ML estimates for real and hypothetical materials

Calculations on La₃Cu₄Ag₈Sn₆ [I4̄m2, no. 119] with ML-r²SCAN yield an E_form of -0.31 eV per atom.

Calculations on FrNaTlCl3 [P21/m] with ML-r2SCAN+rVV10 yield an E_form of -1.81 eV per atom.

With ML-GGA-PBEsol, we obtain for ScFeSO₂ [P1̄, no. 2] an E_form of -2.07 eV per atom.

With ML-HSE, we obtain for SrLuAgS₃ [Cmcm, no. 63] an E_form of -1.76 eV per atom.

With ML-r2SCAN+rVV10, we obtain for SrNaInSe₃ [P2₁/m, no. 11] an E_form of -1.42 eV per atom.

Calculations on Ca6Fe6Si4Ge2N3 [C2/m] with ML-r²SCAN yield an E_form of -0.61 eV per atom.

Calculations on Rb₃LiMn₂Cl₈ [P3̄m1, no. 164] with ML-r2SCAN+U+rVV10 yield an E_form of -1.93 eV per atom.

With ML-r²SCAN, we obtain for Sr3Si2O7 [P21] an E_form of -3.27 eV per atom.

Calculations on NaAl₂(PO₄)₂(OH)·4H₂O [Pba2, no. 32] with ML-r2SCAN+rVV10 yield an E_form of -1.99 eV per atom.

With ML-r2SCAN+rVV10, we obtain for C₇H₅AuF₂O₃ [P2₁/c, no. 14] an E_form of -0.51 eV per atom.

Calculations on BaMg₂ZnIn [Imm2, no. 44] with ML-r²SCAN yield an E_form of -0.26 eV per atom.

Calculations on CsKBeI₄ [P2₁/m, no. 11] with ML-r2SCAN+rVV10 yield an E_form of -1.34 eV per atom.

With ML-r²SCAN, we obtain for Ca2PtPuO6 [C2/m] an E_form of -2.58 eV per atom.

With ML-r2SCAN+rVV10, we obtain for MnZn4SeS2O2 [I-4] an E_form of -1.19 eV per atom.

Calculations on Np₂TiGeBr₂O₁₄ [P2/c, no. 13] with ML-r2SCAN+rVV10 yield an E_form of -1.94 eV per atom.

With ML-r²SCAN, we obtain for BaLuAu₄ [F4̄3m, no. 216] an E_form of -0.62 eV per atom.